Surrogate-model predictions for known or invented materials

When the (1 1 1) surface plane of Mn3NaO3 [#12] is calculated with ML-r²SCAN+rVV10, the E_surf is 0.96 J m-2.